Calculated results with some random noise added

m-HfO2, Y replacing Hf adjacent to Ta replacing Hf by approximate HSE06 → Eb for (Ta_Hf-Y_Hf)[0] from Ta_Hf[+] + Y_Hf[-] (positive if bound) 0.32 eV